Surrogate-model predictions

Calculations on I4/mmm Pa(101) on Imm2 Cu2GeTe3(010) with ML-estimated r2SCAN+rVV10 yield a work of separation of 2.45 J/m².
Calculations on P63/mmc PtSn(10-10) on P-4m2 AlInP2(001) [zincblende (100)] with ML-estimated r2SCAN+rVV10 (remark: this method failed a lab check: work of separation) yield a work of separation of 1.52 J/m².